Provenance: each value below was estimated by a machine-learned model emulating the named method, and none was calculated or measured. Some random noise has been added.

Result for Pt₃Sn(111) deposited over Cl at a coverage of 0.56 ML on MgF₂(101) (remark: not checked against measurements), surrogate r²SCAN level, work of separation after relaxation: 0.01 J m-2.
At the surrogate r2SCAN+rVV10 level, the relaxed work of separation (impurity left on the energetically preferred surface) for In(101) bonded to Ti₅Si₃(101̄0) with an amount of C equivalent to 1/4 ML in between (remark: this method has passed no lab check, and failed one on pairs that react) is 1.59 J m-2.
The work of separation after relaxation for MoO₂(010) covered first with a sheet density of 8.7e14 C atoms per cm² and then with Nb(110) (remark: this method has passed no lab check, and failed one on pairs that react), according to surrogate r2SCAN+rVV10, is 1.6 J m-2.
The surrogate r2SCAN+rVV10 work of separation for the Fe(110)/BaO-terminated BaTiO₃(001) boundary decorated with P at 12.6 atoms per nm² (remark: this method failed a lab check: a work of adhesion's change between two substrates) is 0.9 J m-2.
Based on surrogate r2SCAN+rVV10, the interfacial work of separation (both surfaces relaxed, impurity retained by the one that binds it more strongly) for Pt(111) on O-terminated PtCoO₂(0001) with Al at 0.86 monolayer coverage where the two meet (remark: this method has passed no lab check, and failed one on pairs that react) is estimated at about 4.55 J m-2.
